Compound	Theory	Remark	Estimated optical gap E_opt from Tauc extrapolation [eV]
non-crystalline TeO2–Ta2O5–ZrO2–K2O (60.2 mol% TeO2, 17.5 mol% Ta2O5, 19.3 mol% ZrO2, 3 mol% K2O)	ML-r2SCAN with HSE06's shift	a learned potential made the glass; this method failed a lab check	3.89
amorphous W59P26La15 oxide	ML-r2SCAN with HSE06's shift	a learned potential made the glass; this method failed a lab check	4.30
non-crystalline Si36S64 (at.%)	ML-r2SCAN with HSE06's shift	a learned potential made the glass; this method failed a lab check	3.38
non-crystalline ZrO2–La2O3–MgO–SiO2 (65.1 mol% ZrO2, 14.3 mol% La2O3, 14.9 mol% MgO, 5.7 mol% SiO2)	ML-r2SCAN with HSE06's shift	a learned potential made the glass; this method failed a lab check	5.30
amorphous Ba65La29Zr6 oxide	ML-r2SCAN with HSE06's shift	a learned potential made the glass; this method failed a lab check	4.03
amorphous Al77B19Si4 oxynitride with 50% N	ML-r2SCAN with HSE06's shift	a learned potential made the glass; this method failed a lab check	4.63
non-crystalline Si0.76P0.19Ba0.05O0.88N0.78	ML-r2SCAN with HSE06's shift	a learned potential made the glass; this method failed a lab check	5.15
non-crystalline Ta2O5–ZrO2–SiO2–TiO2 (37 mol% Ta2O5, 49.3 mol% ZrO2, 6.8 mol% SiO2, 6.8 mol% TiO2)	ML-r2SCAN with HSE06's shift	a learned potential made the glass; this method failed a lab check	4.68
non-crystalline SiO2–In2O3–TiO2 (66.3 mol% SiO2, 12.4 mol% In2O3, 21.3 mol% TiO2)	ML-r2SCAN with HSE06's shift	a learned potential made the glass; this method failed a lab check	4.50
non-crystalline Ge28Si27Te26Se19 (at.%)	ML-r2SCAN with HSE06's shift	a learned potential made the glass; this method failed a lab check	0.90
amorphous Al63Ni27Ba10 oxide	ML-r2SCAN with HSE06's shift	a learned potential made the glass; this method failed a lab check	4.62
amorphous Si66Ti18Ga11Ca5 oxide	ML-r2SCAN with HSE06's shift	a learned potential made the glass; this method failed a lab check	4.74
non-crystalline In25Se75	ML-r2SCAN with HSE06's shift	a learned potential made the glass; this method failed a lab check	1.29
amorphous Fe86Al14 oxide	ML-r2SCAN with HSE06's shift	a learned potential made the glass; this method failed a lab check	3.84
non-crystalline GeO2–Bi2O3–TiO2 (77.5 mol% GeO2, 15.6 mol% Bi2O3, 6.9 mol% TiO2)	ML-r2SCAN with HSE06's shift	a learned potential made the glass; this method failed a lab check	4.34
non-crystalline Zr0.39Hf0.37La0.24O1.59N0.2	ML-r2SCAN with HSE06's shift	a learned potential made the glass; this method failed a lab check	4.05
non-crystalline Ge45Te48S7 (at.%)	ML-r2SCAN with HSE06's shift	a learned potential made the glass; this method failed a lab check	0.39
non-crystalline Ta2O5–Y2O3 (81 mol% Ta2O5, 19 mol% Y2O3)	ML-r2SCAN with HSE06's shift	a learned potential made the glass; this method failed a lab check	4.74
non-crystalline Ca32Sb16Se52 (at.%)	ML-r2SCAN with HSE06's shift	a learned potential made the glass; this method failed a lab check	1.90
non-crystalline Al0.84Si0.16O0.98N0.4	ML-r2SCAN with HSE06's shift	a learned potential made the glass; this method failed a lab check	4.90
amorphous Zr44Fe32N14Y10 oxide	ML-r2SCAN with HSE06's shift	a learned potential made the glass; this method failed a lab check	4.05
non-crystalline SiO2–Ga2O3–In2O3 (83 mol% SiO2, 12.9 mol% Ga2O3, 4.1 mol% In2O3)	ML-r2SCAN with HSE06's shift	a learned potential made the glass; this method failed a lab check	4.92
non-crystalline Al2O3-Ga2O3 (molar ratio 95:5)	ML-r2SCAN with HSE06's shift	a learned potential made the glass; this method failed a lab check	5.24
amorphous Hf60Si24Al16 oxide	ML-r2SCAN with HSE06's shift	a learned potential made the glass; this method failed a lab check	5.77
non-crystalline Ge24As2Te59Se15 (at.%)	ML-r2SCAN with HSE06's shift	a learned potential made the glass; this method failed a lab check	0.72
non-crystalline Si0.6In0.4O1.08N0.48	ML-r2SCAN with HSE06's shift	a learned potential made the glass; this method failed a lab check	3.38
non-crystalline Si0.65B0.35O1.37N0.3	ML-r2SCAN with HSE06's shift	a learned potential made the glass; this method failed a lab check	5.85
non-crystalline SiO2–TiO2–BaO–Al2O3 (63.9 mol% SiO2, 17.8 mol% TiO2, 13.6 mol% BaO, 4.7 mol% Al2O3)	ML-r2SCAN with HSE06's shift	a learned potential made the glass; this method failed a lab check	4.67
amorphous Zn39Ge38W15In8 oxide	ML-r2SCAN with HSE06's shift	a learned potential made the glass; this method failed a lab check	3.98
non-crystalline TiO2-HfO2 (molar ratio 81:19)	ML-r2SCAN with HSE06's shift	a learned potential made the glass; this method failed a lab check	4.06
non-crystalline Sc21Te79 (at.%)	ML-r2SCAN with HSE06's shift	a learned potential made the glass; this method failed a lab check	0.88
amorphous Ni55Ga45 oxide	ML-r2SCAN with HSE06's shift	a learned potential made the glass; this method failed a lab check	3.49